Calculated results with some random noise added

{"compound": "4H-SiC", "system": "As on Si's site next to S on C's site", "method": "approximate HSE06", "transition level above valence band (+2/+1) [eV]": 1.37}
{"compound": "o-HfO2", "space_group": "Pca21", "system": "vacancy of Hf next to a vacancy of O", "method": "approximate HSE06", "remark": "the host may rearrange around v_Hf–v_O(0)", "0/-2 charge-state transition energy above the VBM [eV]": 0.87}
{"compound": "beta-Si3N4", "space_group": "P63/m", "system": "nearest-neighbour configuration of an interstitial O atom and Mg on the Si sublattice", "method": "approximate HSE06", "remark": "Mg_Si–O_i(0) can rearrange into a lower defect; Mg_Si–O_i can rearrange into a lower defect", "thermodynamic charge transition level (0/-1) from the valence band [eV]": 1.44}
{"compound": "monoclinic ZrO2", "space_group": "P21/c", "system": "nearest-neighbor pair of substitutional gallium on the zirconium sublattice and substitutional chlorine on the oxygen sublattice", "method": "approximate HSE06", "remark": "the host may rearrange around Cl_O–Ga_Zr(+4)", "location of ε(+4/0) above the valence band edge [eV]": 0.96}
{"compound": "hexagonal GaN", "system": "O on N's site next to interstitial F", "method": "approximate HSE06", "remark": "O_N–F_i(+2) can rearrange into a lower defect", "(+2/0) level measured from the valence band maximum [eV]": 0.18}